Approximate values from a learned model (not simulated directly).

compound, symmetry, system, functional, result
rubidium gold hydride Rb₃AuH₄, Pmmn, -, ML-r2SCAN, mean electron mass 0.6 m_e
rubidium barium bismuth oxide RbBa₂BiO₅, Immm, -, ML-r2SCAN, hole mass 4 m_e
Mg₅Au₄Ga intermetallic, P3m1, (11-20) surface plane, ML-r2SCAN, surface energy 0.8 J/m2
Al₂P₂Se₆, R3, -, ML-r2SCAN, electronic permittivity by r2SCAN 8.0